- Zn3As2S8 [#164], Zn vacancy diffusion, ion charge: 2, path: the easiest: ML-r2SCAN+rVV10 on a learned potential's paths migration energy ΔEm 0.87 eV
- Ni2Zr4O [#227], O(i) migration, path: the easiest: ML-r2SCAN on a learned potential's paths migration energy ΔEm 1.81 eV
- Hf7ZnCd14Au2O32 [C2/c], Hf migration by the interstitial mechanism, charge: 2, path: the easiest: ML-r2SCAN on a learned potential's paths migration energy ΔEm 2.19 eV
- ScAgSe2 [#166], Ag(i) migration, path: the easiest: ML-r2SCAN on a learned potential's paths migration energy ΔEm 0.14 eV
- Au2Y6Se3S [#12], S vacancy diffusion, path: the easiest: ML-r2SCAN on a learned potential's paths migration energy ΔEm 2.85 eV
- AlRuVO5 [P21/c], Al migration by the vacancy mechanism, charge: 2, path: the easiest: ML-HSE06 on a learned potential's paths migration energy ΔEm 1.69 eV
- Ni21Fe3Nb2B7 [#1], Fe vacancy diffusion, path: the easiest: ML-r2SCAN on a learned potential's paths migration energy ΔEm 1.60 eV
- barium monoaluminate (BaAl2O4) [#62], O vacancy diffusion, ion charge: -2, path: the easiest: ML-r2SCAN on a learned potential's paths migration energy ΔEm 0.58 eV
- strontium tungsten oxide (SrWO4) [#88], Sr(i) migration, ion charge: 2, path: the easiest: ML-HSE06 on a learned potential's paths migration energy ΔEm 0.37 eV
- BiZr8Se7 [#216], Zr(i) migration, ion charge: 3, path: the easiest: ML-r2SCAN on a learned potential's paths migration energy ΔEm 1.04 eV
- TaCu3SSe3 [#160], Cu(i) migration, ion charge: 1, path: the easiest: ML-HSE06 on a learned potential's paths migration energy ΔEm 0.23 eV
- Nb3Y9La3AsS12 [#161], As(i) migration, ion charge: 1, path: the easiest: ML-HSE06 on a learned potential's paths migration energy ΔEm 1.04 eV